Estimates for ideal, clean interfaces

We ran ML-r²SCAN+rVV10 on the ZrPtGe(100)/Si(100) interface (remark: this method failed a lab check: work of separation) and found that its ideal work of separation (W_sep) is 4.2 J/m².

We ran ML-r²SCAN+rVV10 on the W2C(010)/YPt3(111) interface and found that its ideal work of separation (W_sep) is 4.38 J/m².

When P42/mnm GeO2(100) on P2/c LuTaO4(010) is calculated with ML-r²SCAN+rVV10, the ideal work of separation (W_sep) is 0.32 J/m².

When I41/a CaMoO4(001) on P63mc GaN(10-10) is calculated with ML-r²SCAN+rVV10, the ideal work of separation (W_sep) is 0.93 J/m².

When the Hf(10-11)/V(100) interface is calculated with ML-r²SCAN+rVV10, the ideal work of separation (W_sep) is 4.16 J/m².

We ran ML-r²SCAN+rVV10 on the Dy(10-11)/BaNiO3(10-10) interface (remark: this method failed a lab check: work of separation) and found that its ideal work of separation (W_sep) is 3.97 J/m².

When the ZrCoBi(110)/La2Hf2O7(110) interface is calculated with ML-r²SCAN+rVV10, the ideal work of separation (W_sep) is 0.94 J/m².

We ran ML-r²SCAN+rVV10 on the MnAl(001)/NaH(100) interface (remark: this method failed a lab check: work of separation) and found that its ideal work of separation (W_sep) is 0.93 J/m².

We ran ML-r²SCAN+rVV10 on the Pt3Te4(0001)/Al4C3(0001) interface (remark: this method failed a lab check: work of separation) and found that its ideal work of separation (W_sep) is 0.49 J/m².

We ran ML-r²SCAN+rVV10 on Fm-3m Ag(110) on I4/m Ta4N5(100) and found that its ideal work of separation (W_sep) is 1.65 J/m².

We ran ML-r²SCAN+rVV10 on the MgAu(110)/YIr2(110) interface and found that its ideal work of separation (W_sep) is 2.85 J/m².

We ran ML-r²SCAN+rVV10 on the Ta2B(001)/TlBr(110) interface (remark: this method failed a lab check: work of separation) and found that its ideal work of separation (W_sep) is 1.29 J/m².

When the Sn(100)/Y5Ge3(0001) interface is calculated with ML-r²SCAN+rVV10, the ideal work of separation (W_sep) is 1.93 J/m².

When Cmcm VB(001) on I4/mmm Bi2O2Se(101) is calculated with ML-r²SCAN+rVV10 (remark: this method failed a lab check: work of separation), the ideal work of separation (W_sep) is 1.68 J/m².

When the Be(0001)/B-terminated MgB2(10−14) interface is calculated with ML-r²SCAN+rVV10 (remark: this method has passed no lab check, and failed one on pairs that react), the separation work is 2.21 J/m².

We ran ML-r²SCAN+rVV10 on the Ta5B6(010)/BaNbO3(100) interface and found that its ideal work of separation (W_sep) is 2.46 J/m².